# Values estimated by a neural network for possibly hypothetical materials (not calculations)

When substitutional Te on the Sb site in RbSbBrF3 (P-1, #2) (in the growth limit that most favours this defect) is calculated with ML-r²SCAN with HSE06 band edges (remark: further charges may be stable), the formation energy with the Fermi level at midgap is 1.25 eV. We ran an ML model of the study of a defect (r²SCAN, against HSE06's band edges) on an interstitial Se atom in MgZnGe2As4 (I-4, #82) (remark: further charges may be stable) and found that its mid-gap defect formation energy in the most favourable chemical-potential limit is 2.87 eV. When substitutional Cd on the Li site in SrLaLiSe2Te (Cmcm, #63) (in the growth limit that most favours this defect) is calculated with ML-r²SCAN+rVV10 with HSE06 band edges (remark: further charges may be stable), the formation energy with the Fermi level at midgap is 0.00 eV. When a F self-interstitial in CaInGaF6 (P3m1, #156) (in the growth limit that most favours this defect) is calculated with ML-r²SCAN with HSE06 band edges (remark: further charges may be stable), the formation energy with the Fermi level at midgap is 0.08 eV.